The room-temperature ML-estimated enthalpy of formation of FI is -0.91 eV/atom.
The room-temperature ML-estimated band gap of Al0.42Ga0.58As is 2.2 eV.
The room-temperature ML-estimated band gap of ZnHg3S2F4 is 3.4 eV.
The room-temperature ML-estimated melting temperature of NaCaF3 is 1239 kelvin.